ML estimates for real and hypothetical materials:

formula  space group  case  functional  remark  result
scandium zirconium nitride ScZr4N6  C2/m  (110) face  an ML model of the study of adsorption in HSE06 (starting from r²SCAN's structures)  -  hydrogen adsorption energy calculated with the HSE06 hybrid functional -0.47 eV
amorphous Bi0.22Zr0.13Sb0.13Te0.52  -  -  ML-DFT-r2SCAN  a learned potential made the glass  ε(0) 33.4
hafnium nitride Hf3N4  I-43d  Nb_Hf center  ML-r²SCAN with HSE06 band edges  further charges may be stable  (+/0) thermodynamic transition level above the valence band edge 1.75 eV
gallium sulfide Ga2S3  R-3m  (0001) face  ML-r²SCAN+rVV10  -  ionization potential 6.91 eV
La4MgTi3Al2O16  F-43m  V_Mg center  ML-DFT-HSE06  further charges may be stable  (+/0) thermodynamic transition level above the valence band edge 0.97 eV
Li6Ba2Mg  C2/m  (001) surface  ML-r²SCAN+rVV10  -  surface energy γ 0.44 J m⁻²
amorphous Ge15Ag7Te53Se25  -  -  ML-r²SCAN+rVV10  a learned potential made the glass  elastic modulus 21.7 GPa
Pd-Cu-Al compound Pd2CuAl4  R-3m  -  ML-r²SCAN+rVV10  -  bulk modulus B 139 GPa
lithium copper palladium telluride LiCu2Pd9Te2  P4/mmm  -  ML-DFT-r2SCAN  -  formation energy from the elements -0.25 eV/atom
NbPd3 (001) (I4/mmm)/CaMgC2O6 (21-34) (R-3) Schottky contact  -  -  ML-r²SCAN+rVV10 with HSE06 band edges  this method failed a lab check  φBn 2.24 eV
Mn  Fm-3m  dilute Mg solute  ML-DFT-r2SCAN  -  dissolution energy from the elemental solute 0.35 eV
La2Zn3In5Ni5Ge (010) surface  Cmcm  -  ML-DFT-r2SCAN  -  surface energy γ 1.11 J m⁻²
tantalum ruthenium arsenide TaRuAs  F-43m  C_As center  ML-DFT-HSE06  further charges may be stable  (0/-) thermodynamic transition level above the valence band edge 0.45 eV
(Tl3H6S)(Cl2)  C2/c  -  ML-r²SCAN+rVV10  -  electron effective mass 0.49 m₀
Ga0.8125In0.1875P/Zn0.875Mg0.125S0.6875Te0.3125 heterojunction, strained to GaAs (001)  -  -  ML-HSE06 with spin–orbit coupling  this method failed a lab check  valence band discontinuity ΔEv (positive if higher in In0.1875Ga0.8125P) 0.23 eV
Ni (100)–1L PtTe2 interface  -  -  ML-r²SCAN+rVV10 with HSE06 band edges  this method failed a lab check  φBn 0.99 eV
BaLaVWO6  F-43m  -  ML-r²SCAN+U  -  valence-band hole effective mass 1.86 m₀
barium strontium osmium oxide Ba2SrOsO6  R-3  -  ML-DFT-r2SCAN  -  optical permittivity ε_opt 6.02
Mg-Ag-In compound MgAg9In2  P4/mmm  -  ML-DFT-r2SCAN  -  ωp 7.57 eV
Nb2O5  C2/c  W on Nb's site, in the growth that favours it most  ML-r²SCAN with HSE06 band edges  further charges may be stable  defect formation energy at mid-gap -1.52 eV
Bi2SiO5 (100) (Cmc21)/CsO (011) (Immm) stack  -  -  ML-r²SCAN+rVV10 with HSE06 band edges  -  valence band discontinuity ΔEv (positive if higher in Bi2SiO5) -2.75 eV
amorphous Ge0.16As0.37Te0.05Se0.42  -  -  ML-DFT-HSE06  a learned potential made the glass  estimated band gap excluding tail states 1.95 eV
Rb2Ga2Sb2O7  P-3m1  -  ML-DFT-r2SCAN  -  electron effective mass 0.82 m₀
MgMnF5  C2/c  -  ML-r²SCAN+U and HSE06  -  optical permittivity ε_opt 2.21
B6P (10-11) (R-3m) with a TiO2 (101) (I41/amd) overlayer, coincidence cell 3  -  -  ML-r²SCAN+rVV10  this method failed a lab check  work of separation per unit area 2.00 J m⁻²
FeZrNbO6  P42nm  -  ML-r²SCAN+U  -  valence-band hole effective mass 2.04 m₀
Hf (0001) in contact with Si3N4 (0001) (β-silicon nitride type)  -  -  ML-r²SCAN+rVV10 with HSE06 band edges  -  φBn 3.32 eV
LaGdO2Br2  P4mm  -  ML-DFT-r2SCAN  -  low-frequency dielectric constant 15.3
zinc cobalt oxide ZnCoO4  P21/c  (11-1) face  ML-DFT-r2SCAN  -  ΔE_ads(CO) at the r²SCAN level -1.10 eV
Ti-Co-Mn compound Ti4Co9Mn3  Pm-3m  -  ML-DFT-r2SCAN  -  formation energy from the elements -0.32 eV/atom
La-Y-In compound LaY9In8  P21  -  ML-DFT-r2SCAN  -  formation energy from the elements -0.57 eV/atom
CuZn (110) in contact with rock salt-type TaC (110)  -  -  ML-r²SCAN+rVV10  this method failed a lab check  interface separation energy 3.44 J m⁻²